Values estimated by a neural network for real and hypothetical materials (not first-principles results).

monoclinic Ba2Ge3O8 in C2/m, No. 12 by ML-r2SCAN => ratio of bulk to shear moduli (K/G) 2.94
hexagonal Be4SnSiC2 in P-6m2, No. 187 by ML-r2SCAN => ratio of bulk to shear moduli (K/G) 1.51
cubic SmPtGa2 in Fm-3m, No. 225 by ML-r2SCAN => ratio of bulk to shear moduli (K/G) 3.09
GaAlTeSe2 in Cc by ML-r2SCAN+rVV10 => ratio of bulk to shear moduli (K/G) 1.58